Properties predicted by machine learning for known or invented materials (not calculations):

## Mg3Sc8Nb6B2N22 (space group R3m)
ML-r²SCAN+rVV10 results
Tr(κ_L)/3 of the isotopically pure material at 300 K (BTE, r2SCAN functional): 9 W/(m K)

## orthorhombic Zr₁₂Al₃N₄ (space group Pmm2, orthorhombic), (100) slab
ML-r²SCAN results
γ_surf: 1.9 J m-2